Predictions of a model fitted to DFT for materials that may not exist

We ran ML-r2SCAN shifted to the HSE06 gap on AcSeF (space group P-6m2) and found that its refractive index at 589 nm (along c) is 2.36.
We ran ML-r2SCAN with HSE06 band edges on a Se vacancy (V_Se) in Sr3SnSe2S2 (space group No. 99) (growth conditions most conducive to defect formation) (remark: further charges may be stable) and found that its formation energy with Fermi level at valence band top (charge 0) is 1.66 eV.
When Ca3Y9Ni3PIr8 (space group No. 123) is calculated with ML-r2SCAN, the universal anisotropy index is 0.32.
When Ca3Rh2In3 (space group No. 189) is calculated with ML-r2SCAN, the interband ε2 (0.75 eV) is 48.5.
We ran ML-r2SCAN + spin-orbit coupling on CuMgVO4 (space group No. 63) and found that its valence spin splitting is 0.00 meV.
When Y4AuFe3 (space group P4/mmm) is calculated with ML-r2SCAN, the lowest plasma frequency is 3.08 eV.
When AgBi3TePt6O14 (space group P4/mmm) is calculated with ML-r2SCAN, the cohesive energy is 4.21 eV/atom.
We ran ML-r2SCAN on FeIrMg (space group No. 189) and found that its longitudinal sound speed is 4.79 km/s.
We ran ML-r2SCAN on Mg2Sn4Ir3Rh (space group No. 120) and found that its density is 10.2 g/cm³.
When CaCd3Br8 (space group R-3m) is calculated with ML-r2SCAN+rVV10 shifted to the HSE06 gap, the refractive index at 589 nm (along c) is 1.97.
We ran ML-r2SCAN+rVV10 on TeSrIrTa (space group No. 160) and found that its Young's modulus is 87 GPa.
When NaLiThSe3 (space group No. 63) is calculated with ML-r2SCAN + spin-orbit coupling, the conduction spin splitting is 0.0 meV.
When ZnGe2P2 (space group No. 141) is calculated with ML-r2SCAN+rVV10, the volume is 20.7 Å³/atom.
We ran ML-r2SCAN on Zr3Ni3W7N2 (space group P2/m) and found that its cohesive energy is 6.95 eV/atom.
We ran ML-HSE06 on K2AlZnAsSe6 (space group No. 25) and found that its refractive index is 2.19.
When CrKO3 (space group No. 9) is calculated with ML-r2SCAN+U, the estimated least direct gap is 1.41 eV.